These calculated values have been blurred a little, so none is exact

[approximate HSE06 hybrid DFT] monoclinic ZrO2, Sc_{Zr}-Nb_{Zr} pair: transition level above valence band (-1/-2) = 4.82 eV
[approximate HSE06 hybrid DFT] bixbyite Sc2O3, V_{Sc}-Mg_{Sc} pair (remark: the host may rearrange around v_Sc(+1)): binding energy (positive if they attract) (Mg_Sc(-1) + v_Sc(+1) → Mg_Sc–v_Sc(0)) = 0.48 eV
[approximate HSE06 hybrid DFT] cassiterite (SnO2), Al_{Sn}: transition level above valence band (0/-1) = 1.17 eV
[approximate HSE06 hybrid DFT] C (space group Fd-3m, #227), Mg_{C}-As_{C} pair: binding energy (positive if they attract) (As_C(+1) + Mg_C(0) → As_C–Mg_C(+1)) = 2.3 eV
[approximate HSE06 hybrid DFT] alpha-Al2O3 (space group R-3c), Ga on Al's site next to N on O's site: binding energy (positive if they attract) (Ga_Al(0) + N_O(+2) → Ga_Al–N_O(+2)) = 0 eV
[approximate HSE06 hybrid DFT] HfZrO4 (space group Pc, #7), Ga_{Hf}-Ga_{Hf} pair, chemically ordered alloy (remark: the host may rearrange around Ga_Hf–Ga_Hf(+1); a lower state of Ga_Hf–Ga_Hf(+1) may be missing; the host may rearrange around Ga_Hf(+1)): binding energy (positive if they attract) (Ga_Hf(0) + Ga_Hf(+1) → Ga_Hf–Ga_Hf(+1)) = 1.53 eV
[approximate HSE06 hybrid DFT] Si, Se_{Si}-S_{Si} pair: binding energy (positive if they attract) (S_Si(0) + Se_Si(0) → S_Si–Se_Si(0)) = 2.25 eV
[approximate HSE06 hybrid DFT] MgO, B_{Mg}-B_{Mg} pair: transition level above valence band (+2/0) = 3.44 eV
[approximate HSE06 hybrid DFT] A-type La2O3, Sr_{La}-N_{O} pair: binding energy (positive if they attract) (Fermi level at mid-gap) = 0.19 eV
[approximate HSE06 hybrid DFT] 4H-SiC, V_{Si}-C_{Si} pair (remark: C_Si–v_Si(+1) can rearrange into a lower defect; C_Si–v_Si can rearrange into a lower defect): transition level above valence band (+1/0) = 0.55 eV
[approximate HSE06 hybrid DFT] zinc-blende ZnSe (space group F-43m), Cl on Se's site next to In on Zn's site: binding energy (positive if they attract) (Cl_Se(+1) + In_Zn(+1) + 2 e⁻ → Cl_Se–In_Zn(0)) = 0.73 eV
[approximate r2SCAN meta-GGA] hexagonal BN (space group P6_3/mmc, #194), aluminum diffusing interstitially, +1 charge state: migration barrier (within the (0 0 1) plane) = 0.42 eV
[approximate HSE06 hybrid DFT] cubic Y2O3 (space group Ia-3, #206), Zr_{Y}-Hf_{Y} pair: binding energy (positive if they attract) (Hf_Y(+1) + Zr_Y(0) → Hf_Y–Zr_Y(+1)) = 0.45 eV
[approximate HSE06 hybrid DFT] baddeleyite-type HfO2, Mg_{Hf}-Al_{Hf} pair (remark: the host may rearrange around Al_Hf–Mg_Hf(-1)): binding energy (positive if they attract) (Al_Hf(-1) + Mg_Hf(0) → Al_Hf–Mg_Hf(-1)) = 1.03 eV
[approximate HSE06 hybrid DFT] wurtzite AlN (space group P63mc), C on N's site next to Zr on Al's site (remark: at or just beyond a band edge in HSE06): transition level above valence band (-1/-2) = 6.67 eV
[approximate HSE06 hybrid DFT] alpha-quartz SiO2 (space group P3_221, #154), S_{O}-Ga_{Si} pair (remark: Ga_Si–S_O(+3) has rearranged away from the named sites; Ga_Si–S_O(+3) may not be converged; S_O(+2) may not be converged; the host may rearrange around S_O(+2)): binding energy (positive if they attract) (Ga_Si(+1) + S_O(+2) → Ga_Si–S_O(+3)) = 4.21 eV
[approximate HSE06 hybrid DFT] rhombohedral perovskite LaAlO3, V_{O}-Hf_{Al} pair: transition level above valence band (0/-1) = 5.03 eV
[approximate HSE06 hybrid DFT] wurtzite GaN (space group P63mc), F on N's site next to Mn on Ga's site: binding energy (positive if they attract) (F_N(+2) + Mn_Ga(-1) → F_N–Mn_Ga(+1)) = 1.28 eV
[approximate HSE06 hybrid DFT] α-quartz GeO2 (space group P3_121, #152), V_{O}-P_{Ge} pair (remark: P_Ge–v_O(0) is lower with its parts further apart): binding energy (positive if they attract) (P_Ge(+1) + v_O(0) + e⁻ → P_Ge–v_O(0)) = -0.71 eV
[approximate HSE06 hybrid DFT] sinoite (Si2N2O), N_{O}-B_{Si} pair: transition level below conduction band (-1/-2) = 3.57 eV
[approximate HSE06 hybrid DFT] beta-Si3N4, O_{i}-Si_{N} pair (remark: Si_N–O_i can rearrange into a lower defect; the host may rearrange around O_i(-2)): binding energy (positive if they attract) (Si_N(+1) + O_i(-2) → Si_N–O_i(-1)) = 3.5 eV
[approximate HSE06 hybrid DFT] CuAu-type InGaAs2, V_{As}-Zn_{Ga} pair, chemically ordered alloy: binding energy (positive if they attract) (Zn_Ga(-1) + v_As(+1) + 2 h⁺ → Zn_Ga–v_As(+2)) = 0.87 eV
[approximate HSE06 hybrid DFT] β-Ga2O3 (space group C2/m), Li on Ga's site next to Zn on Ga's site: binding energy (positive if they attract) (Li_Ga(0) + Zn_Ga(-1) → Li_Ga–Zn_Ga(-1)) = 0.36 eV
[approximate HSE06 hybrid DFT] InP, Si_{In}-Be_{In} pair: binding energy (positive if they attract) (Be_In(-1) + Si_In(+1) → Be_In–Si_In(0)) = -0.11 eV